Formula; Symmetry; Functional; Mean electron effective mass [electron masses]
Ca2PtH4; Pmmn; ML-DFT (r2SCAN); 0.57